Surrogate-model predictions

Q: What does surrogate r2SCAN+rVV10 give for a film of half-Heusler LiZnP(110) on rock-salt HoN(100)?
A: The interface separation energy is 0.88 J/m².

Q: What does surrogate r2SCAN+rVV10 give for Pnma PtSi(100) on P63/mmc Lu(10-11)?
A: The interface separation energy is 4.05 J/m².

Q: What does surrogate r2SCAN+rVV10 give for a film of trigonal PtSe2(0001) on tetragonal VNi3(101)?
A: The interface separation energy is 2.58 J/m².

Q: What does surrogate r2SCAN+rVV10 give for a film of tetragonal AgAuF4(100) on tetragonal Sr2TiO4(001)?
A: The interface separation energy is 0.91 J/m².

Task: estimate the surrogate r2SCAN+rVV10 result for R-3m Pt3Te4(0001) on Fm-3m CaF2(111) (remark: this method failed a lab check: work of separation).
Answer: interface separation energy 0.33 J/m²

Task: estimate the surrogate r2SCAN+rVV10 result for Pm-3m HoHg(110) on I4/mmm BaO2(110) (remark: this method failed a lab check: work of separation).
Answer: interface separation energy 2.75 J/m²

Task: estimate the surrogate r2SCAN+rVV10 result for Fm-3m Ni(100) on I4/mcm Fe2B(001).
Answer: interface separation energy 5.25 J/m²

Task: estimate the surrogate r2SCAN+rVV10 result for a film of orthorhombic Nb5B6(010) on tetragonal ZrS(001).
Answer: interface separation energy 2.55 J/m²

Q: What does surrogate r2SCAN+rVV10 give for a film of tetragonal Hf3Si2(100) on tetragonal Fe2B(001)?
A: The interface separation energy is 4.26 J/m².

Task: estimate the surrogate r2SCAN+rVV10 result for I4/mcm Ta2B(211) on Cmcm ZrSi2(001).
Answer: interface separation energy 3.87 J/m²

Q: What does surrogate r2SCAN+rVV10 give for Pmmn Cu3Sn(100) on Pnma GeS(100) (remark: this method failed a lab check: work of separation)?
A: The interface separation energy is 0.66 J/m².

Task: estimate the surrogate r2SCAN+rVV10 result for a film of hexagonal Ta2AlC(0001) on tetragonal Ti5Se4(100).
Answer: interface separation energy 2.18 J/m²

Task: estimate the surrogate r2SCAN+rVV10 result for R-3m LiPb(10-11) on P63mc AlN(10-10) (remark: this method failed a lab check: work of separation).
Answer: interface separation energy 1.51 J/m²

Q: What does surrogate r2SCAN+rVV10 give for a film of Cu3Au(111) on Ti-terminated Ti2SC(0001) (remark: this method has passed no lab check, and failed one on pairs that react)?
A: The work of interfacial separation per unit area is 3.88 J/m².

Q: What does surrogate r2SCAN+rVV10 give for a film of fcc Rh(111) on hexagonal WN(0001)?
A: The interface separation energy is 6.3 J/m².

Q: What does surrogate r2SCAN+rVV10 give for Pm-3m NbIr3(111) on Pm-3m ThTe(110)?
A: The interface separation energy is 3.09 J/m².